Estimated by a model fitted to DFT

{"compound": "orthorhombic Ba2PdF6(100) with a cubic LiF(100) overlayer", "method": "ML-predicted r²SCAN+rVV10", "work of separation [J/m^2]": 0.3}
{"compound": "rhombohedral Ba2BiSbO6(01-12) with a tetragonal PbClF(001) overlayer", "method": "ML-predicted r²SCAN+rVV10", "work of separation [J/m^2]": 0.52}
{"compound": "P63/mmc RhTe(10-10) on Im-3m W(110)", "method": "ML-predicted r²SCAN+rVV10", "work of separation [J/m^2]": 2.97}
{"compound": "orthorhombic LaGaO3(110) with a cubic NbRh3(111) overlayer", "method": "ML-predicted r²SCAN+rVV10", "remark": "this method failed a lab check: work of separation", "work of separation [J/m^2]": 1.94}
{"compound": "monoclinic Bi2In4S9(100) with a cubic GaAs(110) overlayer", "method": "ML-predicted r²SCAN+rVV10", "work of separation [J/m^2]": 0.66}
{"compound": "F-43m CdSe(111)A on P63/mmc MnTe(0001)", "method": "ML-predicted r²SCAN+rVV10", "work of separation [J/m^2]": 1.08}
{"compound": "tetragonal CuGaS2(110) with a cubic TmNiSb(110) overlayer", "method": "ML-predicted r²SCAN+rVV10", "work of separation [J/m^2]": 1.44}
{"compound": "Pbam Ti9Se2(010) on Fd-3m Ge(111)", "method": "ML-predicted r²SCAN+rVV10", "remark": "this method failed a lab check: work of separation", "work of separation [J/m^2]": 1.81}
{"compound": "Pm-3m AuZn(110) on P6/mmm NbAu2(10-11)", "method": "ML-predicted r²SCAN+rVV10", "work of separation [J/m^2]": 2.97}
{"compound": "cubic LuIr2(111) with a cubic Al(111) overlayer", "method": "ML-predicted r²SCAN+rVV10", "work of separation [J/m^2]": 4.14}
{"compound": "tetragonal MgF2(110) with a rhombohedral Ni3Se2(01-12) overlayer", "method": "ML-predicted r²SCAN+rVV10", "remark": "this method failed a lab check: work of separation", "work of separation [J/m^2]": 0.25}
{"compound": "orthorhombic Sr2In2O5(100) with an orthorhombic BaAg2(011) overlayer", "method": "ML-predicted r²SCAN+rVV10", "remark": "this method failed a lab check: work of separation", "work of separation [J/m^2]": 2.48}
{"compound": "P63/mmc Ru(0001) on Pnnm CuSe2(010)", "method": "ML-predicted r²SCAN+rVV10", "work of separation [J/m^2]": 2.46}
{"compound": "tetragonal GeO2(110) with a trigonal CuScS2(11-20) overlayer", "method": "ML-predicted r²SCAN+rVV10", "work of separation [J/m^2]": 1.26}
{"compound": "P42/nmc Nb4O5(100) on I-42d CuAlSe2(110)", "method": "ML-predicted r²SCAN+rVV10", "remark": "this method failed a lab check: work of separation", "work of separation [J/m^2]": 1.83}
{"compound": "cubic Fe(110) with an orthorhombic CoB(110) overlayer", "method": "ML-predicted r²SCAN+rVV10", "work of separation [J/m^2]": 4.62}
{"compound": "rhombohedral KYS2(0001) with a tetragonal MnIr(112) overlayer", "method": "ML-predicted r²SCAN+rVV10", "remark": "this method failed a lab check: work of separation", "work of separation [J/m^2]": 0.51}
{"compound": "I41/amd Sn(110) on P4mm BaTiO3(210)", "method": "ML-predicted r²SCAN+rVV10", "remark": "this method failed a lab check: work of separation", "work of separation [J/m^2]": 0.87}
{"compound": "cubic YbIn(110) with a cubic Co(110) overlayer", "method": "ML-predicted r²SCAN+rVV10", "work of separation [J/m^2]": 2.43}
{"compound": "cubic ZrO2(111) with a cubic TiRe(100) overlayer", "method": "ML-predicted r²SCAN+rVV10", "remark": "this method failed a lab check: work of separation", "work of separation [J/m^2]": 2.19}
{"compound": "cubic YNiSb(100) with a tetragonal PbTiO3(100) overlayer", "method": "ML-predicted r²SCAN+rVV10", "work of separation [J/m^2]": 1.64}
{"compound": "hexagonal Co(0001) with a cubic Cu(100) overlayer", "method": "ML-predicted r²SCAN+rVV10", "work of separation [J/m^2]": 3.54}
{"compound": "cubic LaAlO3(110) with an orthorhombic Zr2Se(100) overlayer", "method": "ML-predicted r²SCAN+rVV10", "remark": "this method failed a lab check: work of separation", "work of separation [J/m^2]": 1.21}
{"compound": "cubic RbCaF3(100) with a tetragonal SrGa4(112) overlayer", "method": "ML-predicted r²SCAN+rVV10", "remark": "this method failed a lab check: work of separation", "work of separation [J/m^2]": 0.64}
{"compound": "tetragonal NbPd3(101) with a TaN(10-10) (P-6m2) overlayer", "method": "ML-predicted r²SCAN+rVV10", "work of separation [J/m^2]": 3.35}
{"compound": "cubic KBr(110) with a tetragonal Mo2N(101) overlayer", "method": "ML-predicted r²SCAN+rVV10", "remark": "this method failed a lab check: work of separation", "work of separation [J/m^2]": 0.7}
{"compound": "RuO2(101)/CuPd(110) interface", "method": "ML-predicted r²SCAN+rVV10", "remark": "this method has passed no lab check, and failed one on pairs that react", "work of separation [J/m^2]": 1.9}
{"compound": "tetragonal PdHg(110) with a hexagonal Zr(0001) overlayer", "method": "ML-predicted r²SCAN+rVV10", "work of separation [J/m^2]": 3.39}
{"compound": "cubic HoRh(111) with a cubic Fe(111) overlayer", "method": "ML-predicted r²SCAN+rVV10", "work of separation [J/m^2]": 3.7}
{"compound": "tetragonal PtS(101) with a tetragonal TaO2(100) overlayer", "method": "ML-predicted r²SCAN+rVV10", "remark": "this method failed a lab check: work of separation", "work of separation [J/m^2]": 0.9}
{"compound": "cubic SrF2(111) with a cubic Mo(110) overlayer", "method": "ML-predicted r²SCAN+rVV10", "remark": "this method failed a lab check: work of separation", "work of separation [J/m^2]": 0.58}
{"compound": "hexagonal AlB2(10-11) with a cubic Fe(110) overlayer", "method": "ML-predicted r²SCAN+rVV10", "work of separation [J/m^2]": 4.54}